K2CdSiSb2O9 [#1] was studied in ML-r²SCAN, where its static εr equals 9.0.

P6_3/mmc GaS (0001) grown on Fd-3m C (100) was studied in ML-r²SCAN+rVV10 with HSE06 band edges, where its valence band lineup (GaS measured from C) equals 0.38 eV.